Surrogate-model predictions

crystal & space group & system & functional & remark & result \\
\hline
bixbyite yttrium sesquioxide & - & Zn–Mn defect pair (Zn$_\text{Y}$–Mn$_\text{i}$) & ML-HSE06 & shallow levels aren't counted & trap level E$_{t}$ − E$_{v}$ (-2/-3) 5.48 eV \\
cubic scandium sesquioxide & - & C–vacancy defect pair (CSc–VO) & surrogate HSE06 & shallow levels aren't counted & trap level E$_{t}$ − E$_{v}$ (0/-1) 4.21 eV \\
alpha-aluminum(III) oxide & R$\bar{3}$c & Mg–F defect pair (Mg$_\text{Al}$–F$_\text{i}$) & estimated HSE06 & shallow levels aren't counted & trap level E$_{t}$ − E$_{v}$ (0/-1) 1.3 eV \\
monoclinic hafnium(IV) oxide & - & Te–Li defect pair (Te$_\text{O}$–Li$_\text{i}$) & estimated HSE06 & shallow levels aren't counted & trap level E$_{t}$ − E$_{v}$ (+3/+1) 1.84 eV \\